In place of calculations or measurements, all entries below give a machine-learned model's estimate of what the named method would yield. Some random noise has been added.

Within the ML-HSE06 approximation, the binding energy (positive if they attract) (between neutral defects) for the Ru_i–C_O complex in fluorite ceric oxide takes the value 3.3 eV.
ML-HSE06 association energy for neutral pair from neutral constituents (energy cost of separating the pair) for the S-O pair (Sᵢ–Oᵢ) in monoclinic O₂Zr: 1.4 eV.
For the first-neighbour pair formed by an extra manganese atom on the monolayer and a single silicon atom replacing Se in ML MoSe2, ML-HSE06 gives the binding energy (drop in energy from two distant neutral defects to one neutral pair) as 1.3 eV.
The ML-HSE06 number for the E_bind (neutral pair from neutral constituents, > 0 is attractive) of the (Li_i + Pt_i) complex in B1 magnesia is about 2.0 eV.
The ML-HSE06 value of the binding energy of the complex (neutral pair from neutral constituents, energy cost of separating the pair) for a bismuth–sulfur defect pair (Bi_Mo–S_i) in 2H-MoS2 (P6_3/mmc) is 0.4 eV.
With the ML-HSE06 functional, the pair binding energy (isolated defects minus complex) for neutral defects for As-site Br paired with Ga-site Mg in zinc-blende gallium arsenide works out to about 1.9 eV.
Within ML-HSE06, the binding energy (neutral pair from neutral constituents, > 0 is attractive) for a Ta–Re defect pair (Ta_W–Re_W) in tungstenite (tungsten disulphide) (#194) comes to 0.7 eV.
At the ML-HSE06 level, the association energy for neutral pair from neutral constituents (> 0 is attractive) for the Se_O–Bi_O pair in fluorite ceric oxide is about 0.41 eV.
For In on Al's site next to interstitial Mn in wurtzite AlN (P63mc), the binding energy (positive if they attract) (between neutral defects) expected from ML-HSE06 is 0.8 eV.
The entry for P on O's site next to W on Be's site in wurtzite BeO (P63mc) records the ML-HSE06 E_b (energy released on pairing) for neutral pair from neutral constituents as 7.2 eV.
Result for a Pd–vacancy defect pair (Pd_i–V_O) in monoclinic gallium(III) oxide, ML-HSE06 level, binding energy (positive if they attract) (between neutral defects): about 2.9 eV.
When the N interstitial complexed with the B interstitial in m-HfO2 is treated with ML-HSE06, the binding energy of the complex for neutral pair from neutral constituents (> 0 is attractive) is about 5.0 eV.
